Values estimated by a neural network for real and hypothetical materials.

With ML-r2SCAN, we obtain for ScMnNb4GaB7 (#123) a B_0 of 209 GPa.
With ML-r²SCAN+rVV10 with HSE06 band edges, we obtain for monolayer ZrS3 supported on Pt(111) (remark: this method failed a lab check) a Schottky barrier to the conduction band of 0.32 eV.
Calculations on amorphous Zn52Ge33W15 oxide with ML-r²SCAN with HSE06's shift (remark: a learned potential made the glass; this method failed a lab check) yield an estimated optical gap E_opt from Tauc extrapolation of 3.97 eV.
With ML-r2SCAN, we obtain for a neutral vacant Se site in Ag2AuPSe4 (#31) (Se-rich) a formation energy E_f of 0.96 eV.
Calculations on the Co(10-11) [P6_3/mmc]/SbI3(01-12) [R-3] interface with ML-r²SCAN+rVV10 with HSE06 band edges (remark: this method failed a lab check) yield a Schottky barrier to the conduction band of 0.85 eV.
With ML-HSE06 + spin-orbit coupling, we obtain for the ZnSe1−xTex (x = 0.6875)/ZnS1−xTex (x = 0.6875) heterojunction, (001) orientation, at the in-plane lattice constant of In0.25Ga0.75As (remark: this method failed a lab check) a VBM of ZnSe0.3125Te0.6875 relative to ZnS0.3125Te0.6875 of 0.10 eV.
Calculations on SrCaSe2 (#129) with ML-r²SCAN+rVV10 yield a CBM effective mass of 0.41 mₑ.
Calculations on a dilute Al solute in Au (Fm-3m) with ML-r2SCAN yield a solution enthalpy referenced to the pure solute element of -0.82 eV.
With ML-r²SCAN+rVV10 with HSE06 band edges, we obtain for the CoAl(110) [Pm-3m]/SrSnO3(010) [Pnma] interface (remark: this method failed a lab check) a Schottky barrier to the conduction band of 0.43 eV.
With ML-r²SCAN+rVV10, we obtain for melt-quenched amorphous 50.4Y2O3·49.6CaO (remark: a learned potential made the glass) a mass density of 4.39 g/cc.
Calculations on KTlAgI3 (P21/m) with ML-r²SCAN+rVV10 yield an effective mass (holes) of 2.10 mₑ.
With ML-r2SCAN, we obtain for the (101) surface of CuGa8 (#139) a surface formation energy of 0.47 J m-2.
With ML-r²SCAN+U+rVV10 and HSE06, we obtain for Ca2FeO3Cl (P4/nmm) a high-frequency dielectric constant ε_∞ of 3.87.
Calculations on the (104) surface of Ca3LiPt4 (#139) with ML-r2SCAN yield a surface formation energy of 0.94 J m-2.
With ML-r²SCAN+rVV10 with HSE06 band edges, we obtain for monolayer MoSe2 supported on 1T-TaSe2 (remark: this method failed a lab check) a Schottky barrier to the conduction band of 1.13 eV.
With ML-r2SCAN, we obtain for ZrAgAlIn (#47) an ω_p of 4.63 eV.
Calculations on FeSBr (Pna21) with ML-HSE06+D3 yield a formation energy from the elements of -0.56 eV per atom.
Calculations on amorphous La76Co14Ni10 oxide with ML-r²SCAN+rVV10 (remark: a learned potential made the glass) yield an E of 79 GPa.
Calculations on CuPd(110) on Ta2C(01−12) (anti-CdI2 structure) with ML-r²SCAN+rVV10 (remark: this method failed a lab check) yield a work of separation of 3.88 J m-2.
With ML-r²SCAN, from the Fermi surface, we obtain for Cu3ZrNi3 (#160) an average plasma frequency of 3.48 eV.
Calculations on Rh2Si on ZnSe(001) with ML-r2SCAN yield an interfacial energy per unit area (γ_int) of 1.36 J m-2.
With ML-r²SCAN+rVV10, we obtain for La7RhBr12 (#8) a formation energy from the elements of -1.99 eV per atom.
With ML-r²SCAN+rVV10, we obtain for melt-quenched amorphous Sn60P6Te26S8 (remark: a learned potential made the glass) a mass density of 5.71 g/cc.
With ML-r²SCAN+rVV10 with HSE06 band edges, we obtain for the NbAs2(001) [C2/m]/Si(100) [Fd-3m] interface (remark: this method failed a lab check) a Schottky barrier to the conduction band of 0.57 eV.
Calculations on Li2SO3 (P-3) with ML-optB86b-vdW yield an estimated E_gap of 4.85 eV.
With ML-r2SCAN, we obtain for the (11-1) surface of Hf2NbC2 (#15) a workfunction of 3.38 eV.
Calculations on Ni12SnGe3 (#123) with ML-LDA yield a formation energy from the elements of -0.30 eV per atom.
Calculations on Ag2Mo3O10 (#12) with ML-r2SCAN yield a G-modulus of 16.3 GPa.
With ML-r2SCAN, we obtain for melt-quenched amorphous Si0.86Y0.08B0.06O0.493N0.958 (remark: a learned potential made the glass) a static dielectric constant of 8.0.
Calculations on FeO2 (#205) with ML-HSE06 yield an estimated E_gap of 1.42 eV.
Calculations on the (001) surface of YCoSi3 (#107) with ML-r2SCAN yield a workfunction of 4.12 eV.
With ML-r2SCAN, we obtain for Hf5Ti2N8 (#63) a B_0 of 255 GPa.